Surrogate-model predictions for possibly hypothetical materials.

- EuTa7O19 in P6322, #182: ML-r²SCAN+U and HSE06 intensity of the strongest infrared line 6958 km/mol
- C13H13NO4 in P-1: ML-r²SCAN+U intensity of the strongest infrared line 2283 km/mol
- Ba2BTaO6 in Fm-3m, #225: ML-r2SCAN intensity of the strongest infrared line 7747 km/mol
- Mg7FeGe4O16 in P42/n, #86: ML-r²SCAN+U and HSE06 intensity of the strongest infrared line 2872 km/mol
- KYW2O8 in P-3m1: ML-r2SCAN intensity of the strongest infrared line 5963 km/mol
- Zn2GaV3O8 in R-3, #148: ML-r²SCAN+U and HSE06 intensity of the strongest infrared line 2747 km/mol
- LiTbO2 in P21/c, #14: ML-r2SCAN intensity of the strongest infrared line 565 km/mol
- NdSc3Zr4O14 in R-3m, #166: ML-r2SCAN intensity of the strongest infrared line 6956 km/mol
- Ba2CoSb6H5Ir2 in P21: ML-r2SCAN intensity of the strongest infrared line 1393 km/mol
- RaF4 in C2/c: ML-r²SCAN+U+rVV10 and HSE06 intensity of the strongest infrared line 424 km/mol
- Ba2TaN3 in C2/c, #15: ML-r2SCAN intensity of the strongest infrared line 1809 km/mol
- Sr3La2O6 in I4/mmm, #139: ML-r2SCAN intensity of the strongest infrared line 3066 km/mol